Machine-learning estimates, not calculations

Q: What does ML-estimated r2SCAN+rVV10 give for TmAu(111) [Pm-3m] grown on Na(110) [Im-3m]?
A: The separation work is 1.2 J m-2.

Q: What does ML-estimated r2SCAN+rVV10 give for Xe(111) [Fm-3m] grown on Ag5SbS4(110) [Cmc2_1]?
A: The separation work is 0.19 J m-2.

Q: What does ML-estimated r2SCAN+rVV10 give for YB6(111) [Pm-3m] grown on TiSi2(010) [Fddd]?
A: The separation work is 2.33 J m-2.

Q: What does ML-estimated r2SCAN+rVV10 give for Os(10-11) [P6_3/mmc] grown on HfIr3(111) [Pm-3m]?
A: The separation work is 6.24 J m-2.

Q: What does ML-estimated r2SCAN+rVV10 give for Y2BiO2(001) [I4/mmm] grown on WB(001) [I4_1/amd]?
A: The separation work is 2.81 J m-2.

Q: What does ML-estimated r2SCAN+rVV10 give for ScGe(111) [Cmcm] grown on HfS2(0001) [P-3m1] (remark: this method failed a lab check: work of separation)?
A: The separation work is 0.63 J m-2.

Task: estimate the ML-estimated r2SCAN+rVV10 result for CuMnAs(001) [P4/nmm] grown on Ti5Si3(10-10) [P6_3/mcm].
Answer: separation work 3.73 J m-2

Task: estimate the ML-estimated r2SCAN+rVV10 result for Hf3Ge2(111) [P4/mbm] grown on MgGeP2(110) [I-42d] (remark: this method failed a lab check: work of separation).
Answer: separation work 2.8 J m-2

Q: What does ML-estimated r2SCAN+rVV10 give for Pnma Sn2S3(101) on F-43m SiGe(110)?
A: The separation work is 0.72 J m-2.

Task: estimate the ML-estimated r2SCAN+rVV10 result for Mg(0001) on N-ended MoN(11−20) (δ-MoN structure) (remark: this method has passed no lab check, and failed one on pairs that react).
Answer: ideal work of separation (W_sep) 1.84 J m-2

Q: What does ML-estimated r2SCAN+rVV10 give for ErMg(100) [Pm-3m] grown on SrTiO3(100) [Pm-3m] (remark: this method failed a lab check: work of separation)?
A: The separation work is 3.7 J m-2.

Task: estimate the ML-estimated r2SCAN+rVV10 result for GdSb(100) [Fm-3m] grown on CaSc2O4(001) [Pnma] (remark: this method failed a lab check: work of separation).
Answer: separation work 1.28 J m-2

Task: estimate the ML-estimated r2SCAN+rVV10 result for TiRe(100) [Pm-3m] grown on Li(100) [Im-3m].
Answer: separation work 2.67 J m-2

Task: estimate the ML-estimated r2SCAN+rVV10 result for Ru(0001) [P6_3/mmc] grown on Ag2O(110) [Pn-3m] (remark: this method failed a lab check: work of separation).
Answer: separation work 3.14 J m-2

Task: estimate the ML-estimated r2SCAN+rVV10 result for YPo(100) [Fm-3m] grown on Cu(100) [Fm-3m].
Answer: separation work 1.62 J m-2

Task: estimate the ML-estimated r2SCAN+rVV10 result for Sn(110) [I4_1/amd] grown on CsICl2(12-32) [R-3m] (remark: this method failed a lab check: work of separation).
Answer: separation work 0.26 J m-2

Q: What does ML-estimated r2SCAN+rVV10 give for Pt2Si(112) [I4/mmm] grown on Ru(10-10) [P6_3/mmc]?
A: The separation work is 4.73 J m-2.

Q: What does ML-estimated r2SCAN+rVV10 give for MoO2(100) [P4_2/mnm] grown on NdHg(100) [Pm-3m]?
A: The separation work is 3.23 J m-2.

Task: estimate the ML-estimated r2SCAN+rVV10 result for Ta3Al2C(100) [P4_132] grown on Cr3Si(100) [Pm-3n].
Answer: separation work 4.75 J m-2

Task: estimate the ML-estimated r2SCAN+rVV10 result for Bi(01-12) [R-3m] grown on ScPd3(110) [Pm-3m].
Answer: separation work 2.16 J m-2

Q: What does ML-estimated r2SCAN+rVV10 give for Nb3Sn(110) [Pm-3n] grown on LiAlSi(110) [F-43m] (remark: this method failed a lab check: work of separation)?
A: The separation work is 3.31 J m-2.

Task: estimate the ML-estimated r2SCAN+rVV10 result for F-43m AlAs(100) on I4/mcm AgAuF4(100).
Answer: separation work 3.38 J m-2

Task: estimate the ML-estimated r2SCAN+rVV10 result for Pm-3m YAg(111) on P63/mmc Mg(10-11).
Answer: separation work 1.86 J m-2

Q: What does ML-estimated r2SCAN+rVV10 give for Hf2Si(211) [I4/mcm] grown on NbN(10-10) [P-6m2]?
A: The separation work is 3.52 J m-2.